Estimates for ideal, clean interfaces

Compound; Method; Work of separation W_sep [J/m2]
SrPd5 (11-21) on a Ti3AlC2 (0001) substrate; surrogate r2SCAN+rVV10; 4.3